Compound & Symmetry & System & Method & Remark & Result \\
\hline
trigonal CrUTiO$_{6}$ (chromium uranium titanium oxide) & P312 & - & ML-r2SCAN+U & - & estimated band gap 1.64 eV \\
Sr2LaPd2 & P4/mbm & - & ML-r2SCAN meta-GGA & - & plasma frequency 2.33 eV \\
P6422 TaSi2(0001) on P4/nmm Bi2OS2(001) & - & - & ML-r2SCAN+rVV10 & this method failed a lab check & work of separation 1.51 J/m² \\
a-SiO$_{2}$/a-HfO$_{2}$ interface with Be–Ge oxide interlayer (cation ratio 75:25) & - & - & ML-r2SCAN meta-GGA & a learned potential made the glass; this method failed a lab check; the HfO2 is largely crystalline & threshold shift 0.133 V \\
Li4BrAu3 & P4/mmm & (103) surface & ML-r2SCAN+rVV10 & - & surface energy 0.65 J/m2 \\
cubic intermetallic SmGa & Pm-3m & (110) facet & ML-r2SCAN meta-GGA & - & surface energy 1.01 J/m2 \\
tetragonal DySb$_{3}$S$_{6}$ & P-42$_{1}$c & - & ML-r2SCAN and r2SCAN+rVV10 & - & static dielectric constant 42.2 \\
BaAgTeO5F2 & P21/c & - & ML-HSE06 hybrid DFT & - & estimated band gap 1.98 eV \\
β-tellurium trioxide & - & $\mathrm{Ni_{Te}}$ & ML-r2SCAN with HSE06 band edges & further charges may be stable & transition level above valence band (+1/0) 1.11 eV \\
YAl2Co4 & Cmmm & - & ML-DFT (PBEsol) & - & resistivity at 300 K 19.1 μΩ cm \\
YPS4 & Pmmm & (110) surface & ML-r2SCAN+rVV10 & - & ionization potential 6.56 eV \\
double perovskite strontium yttrium tantalate & - & $\mathrm{N_{O}}$ & ML-r2SCAN with HSE06 band edges & further charges may be stable & transition level above valence band (0/-1) 2.16 eV \\